Output of a DFT surrogate:

Q: What does ML-r²SCAN give for orthorhombic Pd₂KF₅ (No. 62)?
A: The hole mass is 2.57 m_e.